ML-r2SCAN gives a (10-12)-oriented surface of TlSc2O in P63/mmc a work function of 3.2 eV.
ML-HSE06+SOC gives an In0.625Ga0.375As0.4375P0.5625/InP heterostructure, pseudomorphic on InP(001) (remark: this method failed a lab check) an electron barrier from the first layer into the second of 0.1 eV.